# Output of a DFT surrogate

Q: What does ML-DFT (r2SCAN) give for a single B ↔ La site swap in CaLaBC2 in P-62m, #189 (charge: 0)?
A: The total energy change on exchanging the positions of two nearby atoms is 6.78 eV.

Task: estimate the ML-DFT (r2SCAN) result for a single N ↔ O site swap in Pu6ON in R32, #155 (charge: 0).
Answer: total energy change on exchanging the positions of two nearby atoms 0.05 eV

Task: estimate the ML-DFT (r2SCAN) result for a single Co ↔ Ge site swap in GeCo7 in Fm-3m, #225 (charge: 0).
Answer: total energy change on exchanging the positions of two nearby atoms 0.06 eV

Q: What does ML-DFT (r2SCAN) give for a single Te ↔ Mg site swap in Mg2Te3O8 in C2/c, #15 (charge: 0)?
A: The total energy change on exchanging the positions of two nearby atoms is 2.80 eV.

Q: What does ML-DFT (r2SCAN) give for a single Si ↔ Sc site swap in ScSi2 in P6422, #181 (charge: 0)?
A: The total energy change on exchanging the positions of two nearby atoms is 3.53 eV.

Task: estimate the ML-r²SCAN+U result for a single Mo ↔ Sr site swap in ordered Sr3Mo1.5W0.5O6 in P-1, #2 (charge: 0).
Answer: total energy change on exchanging the positions of two nearby atoms 3.86 eV

Task: estimate the ML-DFT (r2SCAN) result for a single Hg ↔ Be site swap in HgBeS2 in Pmc21, #26 (charge: 0).
Answer: total energy change on exchanging the positions of two nearby atoms 0.09 eV

Q: What does ML-DFT (r2SCAN) give for a single Pd ↔ Rh site swap in HfRhPdAg in Pmmm, #47 (charge: 0)?
A: The total energy change on exchanging the positions of two nearby atoms is 0.07 eV.

Q: What does ML-DFT (r2SCAN) give for a single La ↔ Ac site swap in LaAcO3 in Pnma, #62 (charge: 0)?
A: The total energy change on exchanging the positions of two nearby atoms is 0.00 eV.

Task: estimate the ML-DFT (r2SCAN) result for a single Cr ↔ Si site swap in Cr2SiO4 in I4/mmm, #139 (charge: 0).
Answer: total energy change on exchanging the positions of two nearby atoms 2.67 eV

Q: What does ML-DFT (r2SCAN) give for a single Ag ↔ Mg site swap in Mg2Ag7 in Cmcm, #63 (charge: 0)?
A: The total energy change on exchanging the positions of two nearby atoms is 0.17 eV.

Q: What does ML-DFT (r2SCAN) give for a single Ca ↔ Al site swap in CaAc2AlRh2O4 in P4/mmm, #123 (charge: 0)?
A: The total energy change on exchanging the positions of two nearby atoms is 2.46 eV.

Q: What does ML-DFT (r2SCAN) give for Ag and Ni on each other's sites in Zr2Ni2Ag in P4/mbm (charge: 0)?
A: The total energy change on exchanging the positions of two nearby atoms is 1.07 eV.

Q: What does ML-DFT (r2SCAN) give for a single Fe ↔ Mn site swap in FeMnGe in P4/nmm, #129 (charge: 0)?
A: The total energy change on exchanging the positions of two nearby atoms is 0.43 eV.

Q: What does ML-DFT (r2SCAN) give for a single W ↔ Ti site swap in TiW3S6 in P6322, #182 (charge: 0)?
A: The total energy change on exchanging the positions of two nearby atoms is 1.09 eV.

Q: What does ML-DFT (r2SCAN) give for a single Fe ↔ As site swap in FeAs in P213, #198 (charge: 0)?
A: The total energy change on exchanging the positions of two nearby atoms is 3.43 eV.

Task: estimate the ML-DFT (r2SCAN) result for a single Al ↔ In site swap in ordered In0.125Al0.875As in F-43m, #216 (charge: 0).
Answer: total energy change on exchanging the positions of two nearby atoms -0.20 eV

Q: What does ML-DFT (r2SCAN) give for a single Zr ↔ Ca site swap in Ca2ZrO4 in Pbca, #61 (charge: 0)?
A: The total energy change on exchanging the positions of two nearby atoms is 1.17 eV.

Task: estimate the ML-DFT (r2SCAN) result for Te and As on each other's sites in As5Te4 in I4/m (charge: 0).
Answer: total energy change on exchanging the positions of two nearby atoms 0.31 eV

Q: What does ML-DFT (r2SCAN) give for a single Ga ↔ Ca site swap in Ca8Ga3 in P-1, #2 (charge: 0)?
A: The total energy change on exchanging the positions of two nearby atoms is 1.98 eV.

Task: estimate the ML-DFT (r2SCAN) result for a single Te ↔ Mg site swap in NaMgScTe3 in R3m, #160 (charge: 0).
Answer: total energy change on exchanging the positions of two nearby atoms 4.23 eV

Task: estimate the ML-DFT (r2SCAN) result for Fe and Pd on each other's sites in Al5Fe6Ni12Pd3 in Immm (charge: 0).
Answer: total energy change on exchanging the positions of two nearby atoms -0.07 eV

Q: What does ML-r²SCAN+U give for a single N ↔ Zr site swap in Zr3O3N2 in Cc, #9 (charge: 0)?
A: The total energy change on exchanging the positions of two nearby atoms is 9.79 eV.

Task: estimate the ML-DFT (r2SCAN) result for a single P ↔ Fe site swap in Hf3Fe5P4 in Pm, #6 (charge: 0).
Answer: total energy change on exchanging the positions of two nearby atoms 2.88 eV

Q: What does ML-r²SCAN+rVV10 give for a single F ↔ O site swap in TiOF3 in P21/c, #14 (charge: 0)?
A: The total energy change on exchanging the positions of two nearby atoms is 1.11 eV.

Q: What does ML-DFT (r2SCAN) give for a single Fe ↔ Ho site swap in HoFeSi2 in Amm2, #38 (charge: 0)?
A: The total energy change on exchanging the positions of two nearby atoms is 4.17 eV.

Task: estimate the ML-DFT (r2SCAN) result for a single Si ↔ Er site swap in Tb2Er3Si4 in P21/c, #14 (charge: 0).
Answer: total energy change on exchanging the positions of two nearby atoms 4.39 eV

Task: estimate the ML-DFT (r2SCAN) result for Si and Ca on each other's sites in CaMgSi in P-62m (charge: 0).
Answer: total energy change on exchanging the positions of two nearby atoms 4.24 eV

Q: What does ML-DFT (r2SCAN) give for Ge and Si on each other's sites in Zr2GeSi3 in C2221 (charge: 0)?
A: The total energy change on exchanging the positions of two nearby atoms is -0.07 eV.

Q: What does ML-DFT (r2SCAN) give for a single Au ↔ Ti site swap in TiAu2 in P6/mmm, #191 (charge: 0)?
A: The total energy change on exchanging the positions of two nearby atoms is 1.84 eV.

Q: What does ML-DFT (r2SCAN) give for a single Al ↔ Te site swap in SrAl2Te4 in Fddd, #70 (charge: 0)?
A: The total energy change on exchanging the positions of two nearby atoms is 5.14 eV.

Task: estimate the ML-DFT (r2SCAN) result for a single Au ↔ Zr site swap in Zr4C2AuP in P-6m2, #187 (charge: 0).
Answer: total energy change on exchanging the positions of two nearby atoms 3.24 eV